Machine-learning estimates for real and hypothetical materials

## Ag$_{2}$RuCa$_{3}$ (space group Cmmm, #65)
ML-DFT-r2SCAN results
hyperbolic bandwidth: 0.000 eV

## Sn$_{7}$TiLa$_{2}$ (space group P-4m2, #115)
ML-DFT-r2SCAN results
hyperbolic bandwidth: 0.000 eV

## La$_{2}$Al$_{5}$Cu$_{3}$Si$_{3}$Ni$_{5}$ (space group Cm, #8)
ML-DFT-r2SCAN results
hyperbolic bandwidth: 0.000 eV

## In$_{5}$Ac$_{3}$Ge$_{9}$ (space group P-4m2, #115)
ML-DFT-r2SCAN results
hyperbolic bandwidth: 0.000 eV

## Au$_{2}$CoAl (space group Pmmn, #59)
ML-DFT-r2SCAN results
hyperbolic bandwidth: 0.000 eV

## Pd$_{2}$Ca$_{2}$Ge (space group C2/c, #15)
ML-DFT-r2SCAN results
hyperbolic bandwidth: 0.000 eV

## ZnNb$_{2}$ (space group P4$_{2}$/mnm, #136)
ML-DFT-r2SCAN results
hyperbolic bandwidth: 0.000 eV

## In$_{5}$Au$_{12}$La$_{2}$ (space group R-3m, #166)
ML-DFT-r2SCAN results
hyperbolic bandwidth: 0.000 eV

## Cu$_{3}$NiY (space group I4mm, #107)
ML-DFT-r2SCAN results
hyperbolic bandwidth: 0.000 eV

## Cu2TiSi (space group Cmcm)
ML-DFT-r2SCAN results
hyperbolic bandwidth: 0.000 eV

## ScRhPtSn (space group I-4m2)
ML-DFT-r2SCAN results
hyperbolic bandwidth: 0.000 eV

## Mg5In2Bi (space group I4/mmm)
ML-DFT-r2SCAN results
hyperbolic bandwidth: 0.000 eV